Surrogate-model predictions

Crystal & Functional & W$_{sep}$ [J m-2] \\
\hline
CuRhO$_2$(01$\bar{1}$2) on top of Cu$_2$CdSnTe$_4$(001) & ML-r2SCAN+rVV10 & 0.87 \\